Predictions of a model fitted to DFT for possibly hypothetical materials

We ran ML-r2SCAN+rVV10 on amorphous Si92B8 oxynitride with 40% N (remark: a learned potential made the glass) and found that its mass density (ρ) is 2.55 g/cc.

When a film of MgAg on ZnO(10-10) is calculated with ML-r2SCAN with HSE06 band edges (remark: this method failed a lab check), the Schottky barrier Φn is -0.15 eV.

When Fe3AgN(210) (space group Pm-3m) is calculated with an ML model of the study of adsorption in HSE06 (starting from r2SCAN's structures), the energy of hydrogen adsorption with the Heyd–Scuseria–Ernzerhof (HSE06) functional is -0.66 eV.

We ran ML-GGA-PBEsol on the (221) surface of ZnGaSn (space group F-43m) and found that its E_vac − EF is 4.25 eV.

When melt-quenched amorphous La–Hf–O–N (39 at.% La, 1.6 at.% Hf, 54.6 at.% O and 4.8 at.% N) is calculated with ML-r2SCAN with HSE06's shift (remark: a learned potential made the glass; this method failed a lab check), the predicted E_Tauc is 3.43 eV.

We ran ML-r²SCAN on CuMnAl4 (space group I4/mcm) and found that its bulk modulus K is 96 GPa.

When In0.5625Ga0.4375Sb/In0.4375Al0.5625As on In0.625Al0.375Sb(001) is calculated with ML-HSE06 with spin–orbit coupling (remark: this method failed a lab check), the VBO (first layer relative to the second layer) is 0.43 eV.

We ran ML-r2SCAN+U on HfFeO2 (space group C2/m) (remark: without LO-TO splitting) and found that its ω_max(Γ) is 631 1/cm.

We ran ML-r2SCAN+rVV10 on amorphous Mg65Te35 oxide (remark: a learned potential made the glass) and found that its mass density (ρ) is 4.41 g/cc.

We ran ML-r²SCAN on V20Os7Au3(100) (space group Amm2) and found that its surface energy σ is 2.75 J m-2.

We ran ML-r²SCAN on melt-quenched amorphous CuN (atomic ratio Cu:N = 86:14) (remark: a learned potential made the glass) and found that its mass density (ρ) is 7.59 g/cc.

When Th3SnO8(110) (space group Pm-3m) is calculated with ML-r²SCAN, the E_vac − E_VBM is 5.71 eV.

We ran ML-r²SCAN on a neutral Ti vacancy in Ti47BeGe48 (space group Pm) (Ti-rich) and found that its formation enthalpy is 0.72 eV.

When Zn3Re4N5 (space group P-6m2) is calculated with ML-r²SCAN, the shear modulus μ is 135 GPa.

We ran ML-r2SCAN with HSE06 band edges on an interstitial H atom (H_i) in V2O5 (space group Cc) (remark: further charges may be stable) and found that its ε(+/0) − Ev is 2.57 eV.

When the Al_C + C_Al antisite pair in Ta5Al3C (space group P63/mcm) (charge: 0) is calculated with ML-r²SCAN, the energy required to interchange two atoms on nearby lattice sites is 3.50 eV.